Machine-learning estimates, not calculations

compound, case, method, remark, result
alpha-SnO, tin vacancy beside a strontium atom occupying a tin site, ML-estimated HSE06, shallow levels aren't counted, transition level above valence band (-1/-2) 0.18 eV
rutile TiO2, "P on the Ti site next to an extra, interstitial Li atom", ML-predicted HSE06, shallow levels aren't counted, "+2/0 level, VBM-referenced 2.99 eV"